Output of a DFT surrogate for possibly hypothetical materials (not first-principles results).

At the ML model of a dielectric-dependent hybrid + SOC level, SrHfO3/LaScO3 on SrHfO3(001) (remark: this method failed a lab check) shows a valence band discontinuity ΔE_v (positive if higher in SrHfO3) of -0.5 eV.

At the ML-r2SCAN+rVV10 with HSE06 band edges level, calcium on the antimony site in monoclinic CaLiSbTe3 (P21/m, no. 11) (remark: further charges may be stable) shows a charge-state transition level (−1/0) referenced to the VBM of 0.0 eV.